Estimates for ideal, clean interfaces

compound, functional, remark, ideal work of separation (W_sep) [J m⁻²]
Pd(111)/LaInO3(001), surrogate r2SCAN+rVV10, this method failed a lab check: a work of adhesion's change between two substrates, 1.7